MgSTe (37.5% Te)/InAsP (81.25% P) heterojunction, (001) orientation, at the in-plane lattice constant of InP; ML-HSE06 + SOC (remark: this method failed a lab check); electron barrier from the first layer into the second -1.05 eV
Ge/Ge heterojunction, (001) orientation, at the in-plane lattice constant of GaAs; ML-HSE06 + SOC (remark: this method failed a lab check); electron barrier from the first layer into the second 0.00 eV
GaN/In0.0625Al0.6875Ga0.25N on GaN(10−10); ML-HSE06 + SOC (remark: this method failed a lab check); electron barrier from the first layer into the second 0.49 eV
InPSb (25% Sb)/Al0.125Ga0.875As0.3125Sb0.6875 heterojunction, (110) orientation, at the in-plane lattice constant of GaSb; ML-HSE06 + SOC (remark: this method failed a lab check); electron barrier from the first layer into the second 0.26 eV